VFeO4 (No. 152) by ML-r2SCAN+U shifted to the HSE06 gap → refractive index extrapolated to infinite wavelength 1.9
Ga2ScPt4Si3 (Cm) by ML-r2SCAN meta-GGA → E 151 GPa